Surrogate-model predictions

1. hexagonal La2O3 (P-3m1), C_O-Cl_O pair: ML-predicted HSE06 binding energy (positive if they attract) (C_O(+6) + Cl_O(+1) → C_O–Cl_O(+7)) -0.18 eV
2. Al2O3, Na substituting Al and migrating via a Al vacancy with charge -5, corundum: ML-r2SCAN migration barrier 2.46 eV